Surrogate-model predictions

PbSe(110) [Fm-3m] deposited on RbTbSe$_2$(10-14) [R-3m] by estimated r²SCAN+rVV10 → work of separation W$_{sep}$ 0.5 J/m^2
CoSi$_2$(111) [Fm-3m] deposited on BaMg$_2$Sb$_2$(0001) [P-3m1] by estimated r²SCAN+rVV10 (remark: this method failed a lab check: work of separation) → work of separation W$_{sep}$ 1.2 J/m^2
TlSbTe$_2$(0001) [R-3m] deposited on Y$_3$TaO$_7$(110) [C222$_1$] by estimated r²SCAN+rVV10 → work of separation W$_{sep}$ 0.3 J/m^2
P63/mmc Sr(10-10) on Pm-3m NdCd(100) by estimated r²SCAN+rVV10 → work of separation W$_{sep}$ 1.4 J/m^2
MoSi$_2$(101) [I4/mmm] deposited on Ti$_2$O$_3$(11-20) [R-3c] by estimated r²SCAN+rVV10 → work of separation W$_{sep}$ 1.7 J/m^2
BaPd(111) [Cmcm] deposited on TiB(001) [Pnma] by estimated r²SCAN+rVV10 → work of separation W$_{sep}$ 2.3 J/m^2
In(101) bonded to CaWO$_4$(001) (scheelite type) by estimated r²SCAN+rVV10 (remark: this method failed a lab check: a work of adhesion's change between two substrates) → work of separation W$_{sep}$ 0.4 J/m^2
NbAs$_2$(001) [C2/m] deposited on TmMg(110) [Pm-3m] by estimated r²SCAN+rVV10 → work of separation W$_{sep}$ 3.6 J/m^2
Bi(0001) on CaO(110) (rock salt structure) by estimated r²SCAN+rVV10 (remark: this method failed a lab check: a work of adhesion's change between two substrates) → work of separation W$_{sep}$ 0.6 J/m^2
HfSi$_2$(010) [Cmcm] deposited on BaSnO$_3$(100) [Pm-3m] by estimated r²SCAN+rVV10 (remark: this method failed a lab check: work of separation) → work of separation W$_{sep}$ 2.7 J/m^2
RuO$_2$(100) [P4$_2$/mnm] deposited on TiGa$_3$(001) [I4/mmm] by estimated r²SCAN+rVV10 → work of separation W$_{sep}$ 3.8 J/m^2
Bi$_2$OS$_2$(001) [P4/nmm] deposited on RbLuSe$_2$(11-20) [R-3m] by estimated r²SCAN+rVV10 → work of separation W$_{sep}$ 0.5 J/m^2